Machine-learning estimates, not calculations

Q: What does ML-r2SCAN meta-GGA give for interstitial Zr (Zr_i) diffusion in zinc-blende boron monoarsenide [F-43m] (neutral charge state)?
A: The migration barrier is 2.55 eV.

Task: estimate the ML-HSE06 hybrid DFT result for As migration by the interstitial mechanism in YOF [R-3m] (rhombohedral, charge +3).
Answer: migration barrier 1.85 eV

Task: estimate the estimated HSE06 hybrid DFT result for interstitial Sn (Sn_i) diffusion in bulk 2H-tungsten(IV) sulfide [P6_3/mmc] (2+ charge state).
Answer: migration barrier 1.52 eV

Task: estimate the surrogate r2SCAN meta-GGA result for diffusion of the Ga_N-Vac_N complex in wurtzite aluminium nitride [P6_3mc] (1- charge state).
Answer: migration barrier 4.67 eV

Q: What does ML-r2SCAN meta-GGA give for diffusion of the N_O-Vac_O complex in monoclinic zirconium(IV) oxide [P2_1/c] (3+ charge state)?
A: The migration barrier is 1.82 eV.

Task: estimate the surrogate r2SCAN meta-GGA result for interstitial Fe (Fe_i) diffusion in rutile tin(IV) oxide [P4_2/mnm] (2+ charge state).
Answer: migration barrier 0.64 eV

Task: estimate the ML-predicted r2SCAN meta-GGA result for diffusion of the S_O-Vac_O complex in bixbyite yttrium sesquioxide [Ia-3] (2+ charge state).
Answer: migration barrier 1.92 eV

Task: estimate the ML-HSE06 hybrid DFT result for As migration by the interstitial mechanism in YF3 [Pnma] (orthorhombic, charge +5).
Answer: migration barrier 2.34 eV

Task: estimate the estimated HSE06 hybrid DFT result for interstitial Sn (Sn_i) diffusion in bixbyite diindium trioxide [Ia-3] (2+ charge state).
Answer: migration barrier 1.36 eV

Q: What does ML-estimated HSE06 hybrid DFT give for diffusion of the Zn_Si-Vac_Si complex in 3C-carborundum [F-43m] (2+ charge state)?
A: The migration barrier is 4.96 eV.

Task: estimate the ML-estimated r2SCAN meta-GGA result for interstitial Si (Si_i) diffusion in diamond-cubic carbon [Fd-3m] (4+ charge state).
Answer: migration barrier 2.69 eV

Task: estimate the estimated HSE06 hybrid DFT result for interstitial Nb (Nb_i) diffusion in wurtzite zinc monoxide [P6_3mc] (1+ charge state).
Answer: migration barrier 0.97 eV

Q: What does ML-predicted r2SCAN meta-GGA give for interstitial Ag (Ag_i) diffusion in zinc-blende ZnSe [F-43m] (2+ charge state)?
A: The migration barrier is 0.46 eV.

Q: What does estimated r2SCAN meta-GGA give for interstitial P (P_i) diffusion in anatase titanium(IV) oxide [I4_1/amd] (3+ charge state)?
A: The migration barrier is 1.73 eV.

Task: estimate the surrogate HSE06 hybrid DFT result for interstitial Ta (Ta_i) diffusion in zinc-blende cadmium(II) telluride [F-43m] (5+ charge state).
Answer: migration barrier 1.75 eV

Task: estimate the ML-r2SCAN meta-GGA result for interstitial Mn (Mn_i) diffusion in ordered crystalline indium gallium zinc oxide [P2/m] (neutral charge state).
Answer: migration barrier 0.45 eV

Task: estimate the surrogate r2SCAN meta-GGA result for Cl migration by the vacancy mechanism in Ta [Im-3m] (bcc, on Ta's site, paired with a vacancy of Ta).
Answer: migration barrier 1.19 eV

Q: What does ML-r2SCAN meta-GGA give for Pd migration by the interstitial mechanism in BN [P63/mmc] (hexagonal, charge +2)?
A: The migration barrier is 0.42 eV.

Task: estimate the ML-estimated r2SCAN meta-GGA result for Sn migration by the interstitial mechanism in Y3Al5O12 [Ia-3d] (garnet, charge +2).
Answer: migration barrier 1.12 eV

Q: What does ML-predicted HSE06 hybrid DFT give for interstitial I (I_i) diffusion in bulk 2H-moly disulfide [P6_3/mmc] (1- charge state)?
A: The migration barrier is 1.09 eV.

Q: What does surrogate r2SCAN meta-GGA give for Na migration by the vacancy mechanism in Ir [Fm-3m] (fcc, on Ir's site, paired with a vacancy of Ir)?
A: The migration barrier is 2.43 eV.

Q: What does surrogate r2SCAN meta-GGA give for interstitial Ge (Ge_i) diffusion in bixbyite scandium sesquioxide [Ia-3] (neutral charge state)?
A: The migration barrier is 1.12 eV.

Task: estimate the surrogate r2SCAN meta-GGA result for interstitial O (O_i) diffusion in fcc aluminium [Fm-3m].
Answer: migration barrier 1.05 eV

Task: estimate the ML-r2SCAN meta-GGA result for Au migration by the interstitial mechanism in Al2O3 [C2/m] (θ-phase, charge +3).
Answer: migration barrier 1.17 eV